β-In0.5Al1.5O3/β-Ga1.25Al0.75O3 heterojunction, (010) orientation, at the in-plane lattice constant of β-Al0.5In0.5GaO3
functional: an ML model of a dielectric-dependent hybrid + SOC
remark: this method failed a lab check
conduction band step from β-Al1.5In0.5O3 to β-Al0.75Ga1.25O3: -0.1 eV

BaTiO3/LaScO3 heterojunction, (001) orientation, at the in-plane lattice constant of Sr0.5Pb0.5Hf0.5Sn0.5O3
functional: an ML model of a dielectric-dependent hybrid + SOC
remark: this method failed a lab check
conduction band step from BaTiO3 to LaScO3: 2.7 eV

SrSn0.25Hf0.75O3/SrHfO3 heterojunction, (001) orientation, at the in-plane lattice constant of BaZr0.25Ti0.75O3
functional: an ML model of a dielectric-dependent hybrid + SOC
remark: this method failed a lab check
conduction band step from SrHf0.75Sn0.25O3 to SrHfO3: -0.2 eV

β-Ga1.75In0.25O3/β-AlGaO3 heterojunction, (−201) orientation, at the in-plane lattice constant of β-Al0.5Ga1.5O3
functional: an ML model of a dielectric-dependent hybrid + SOC
remark: this method failed a lab check
conduction band step from β-In0.25Ga1.75O3 to β-AlGaO3: 0.9 eV